At the ML-HSE06 level, Sr3Co2NbO9 (strontium cobalt niobium oxide) (space group Cc, #9) shows an estimated energy gap of 1.2 eV.
At the ML-r2SCAN level, the (001) face of La-Zn-In compound La2Zn3In (space group Fmmm, #69) shows a work function φ of 2.9 eV.
At the ML-DD-r²SCANH with spin-orbit coupling level, NaCdSi2Ge2As5 (space group P-1) shows an estimated energy gap of 1.3 eV.
At the ML-r2SCAN level, the (100) surface of Cd6Zr (space group P4/mmm) shows a work function φ of 3.9 eV.
According to ML-r²SCAN+rVV10, Sm4CTe5 (space group C2/m, #12) has a B_0 of 39 GPa.
According to an ML model of a learned potential, glassy silicon lanthanum tantalum oxide (Si0.58La0.27Ta0.15O1.94) has a mass density ρ_m of 4.2 g cm⁻³.
According to ML-r²SCAN+rVV10 with HSE06 band edges, Fm-3m LaMg3(111) on top of P-3m1 SrMg2As2(10-11) (remark: this method failed a lab check) has an electron barrier height of 0.4 eV.
At the ML-HSE06 level, the (10-11) surface of CeTh4O10 (space group R-3m) (from the bulk band edges) shows an ionization energy of 7.0 eV.
At the ML-r2SCAN level, F in the Au matrix (T = 850 K) shows a free energy of grain boundary segregation of -0.4 eV.
According to ML-r2SCAN, La2AuPd3Bi4 (space group P-4m2) has a Drude plasma frequency of 3.4 eV.
According to ML-r2SCAN, the (10-1) AlGaCu2Se3S surface (space group P1, #1) has an E_surf of 0.5 J/m^2.
According to ML-r²SCAN+rVV10 with HSE06 band edges, Hf(0001) in contact with Na2O(110) has an electron barrier height of 0.0 eV.
According to ML-r²SCAN with HSE06 band edges, the Si(001)/Co2Si interface, with interfacial Sr (remark: this method failed a lab check) has an electron barrier height of 0.3 eV.
According to ML-r²SCAN+rVV10, Tl2PbReCl8 (thallium lead rhenium chloride) (space group Pmmm, #47) has an effective mass (holes) of 2.6 m0.
According to ML-r2SCAN, Pb2Bi3SrCs3F18 (space group P-3m1, #164) has an estimated energy gap of 4.6 eV.
At the ML-r²SCAN+rVV10 level, Pb2WMoO8 (space group I-4) shows a B_0 of 73 GPa.
At the ML-r2SCAN level, the (310) face of PaCo3B (protactinium cobalt boride) (space group Pm-3m, #221) shows a work function φ of 3.8 eV.
At the ML model of the study of a defect (r²SCAN+rVV10, against HSE06's band edges) level, an interstitial H atom in LuSeBr (space group Pmmn, #59) (remark: further charges may be stable) shows a defect formation energy for a midgap Fermi level, minimized over the allowed atomic chemical potentials of 1.9 eV.
At the ML-r2SCAN level, Ti7O6Nb2 (space group Fm-3m) shows an estimated energy gap of 0.0 eV.
At the ML-r²SCAN+rVV10 level, a two-layer ZrTe2 slab (remark: this method failed a lab check) shows an interfacial work of separation of 0.32 J/m^2.
At the ML-r2SCAN level, amorphous Al68Sc20Si12 oxide (remark: a learned potential made the glass) shows a formation energy per atom of -3.2 eV/atom.
At the ML-r2SCAN level, the (001) face of Th-Al-Co-Au compound Th5Al3Co2Au10 (space group Pbcm, #57) shows a work function φ of 3.9 eV.
According to ML-r2SCAN, the (10-10) face of Li2CuN (lithium copper nitride) (space group P63/mmc, #194) has an E_surf of 0.6 J/m^2.
According to ML-r²SCAN+rVV10 with HSE06 band edges, R-3m MgAl2Se4(0001) on a R-3m SrZrN2(10-14) substrate has a valence band offset (film relative to the substrate) of -1.5 eV.
According to ML-r2SCAN, one gallium and one tin atom with their lattice sites swapped in Cu-Ga-Sn compound CuGaSn3 (space group I4mm, #107) (charge: 0) has a total energy change on exchanging the positions of two nearby atoms of 0.1 eV.
According to ML-HSE06, Cs2RbTiI6 (space group C2/m) has an estimated energy gap of 2.3 eV.
At the ML-r2SCAN level, amorphous Ta45Se41Mg14 oxide (remark: a learned potential made the glass) shows a formation energy per atom of -2.4 eV/atom.
At the ML-r²SCAN, quasi-harmonic to first order level, Te3As2S3 (space group Pmmn, #59) shows an α_V/3 at 300 K (r2SCAN) of 22 ppm/K.
According to ML-HSE06, Zr2Rh2AlSb (zirconium rhodium aluminum antimonide) (space group I-42d, #122) has an estimated energy gap of 1.2 eV.
At the ML-r²SCAN+rVV10 level, a two-layer RhSe slab (remark: this method failed a lab check) shows an interfacial work of separation of 0.54 J/m^2.
At the ML-r²SCANh level, Ba2SrMoO6 (barium strontium molybdenum oxide) (space group P21/c, #14) shows a high-frequency relative permittivity of 4.2.
According to ML-r2SCAN, the CdZnTe2(110)/LuSi interface has an interfacial energy σ of 0.1 J/m^2.